Crystal, Space group, System, Functional, Remark, Result
Zr(10-10) contact to 1L InSe, -, -, ML-r2SCAN+rVV10, -, unrelaxed interfacial cleavage energy 5.34 J/m²
melt-quenched amorphous Sb9Si2Se89, -, -, ML-r2SCAN+D3, a learned potential made the glass, predicted band gap (tail states excluded) 1.41 eV
Ca4V2O9, P-1, -, ML-hybrid DFT (HSE06), -, predicted band gap 4.24 eV
Cu7Ta, Fm-3m, -, ML-DFT (r2SCAN), -, bulk modulus B 169 GPa
RbKBr2, P4/nmm, -, ML-r2SCAN+rVV10, -, electron effective mass 0.39 m0
Lu2Ge2O7, P41212, -, ML-DFT (r2SCAN), -, shear elastic modulus 69 GPa
Ni6GeAs, P4/mmm, (112) surface, ML-RPBE, -, E_ads of CO (RPBE) -1.63 eV
AlCd electrode on ZrO2, -, -, ML-DFT (r2SCAN), a learned potential made the glass; this method failed a lab check, effective work function (EWF) 3.63 eV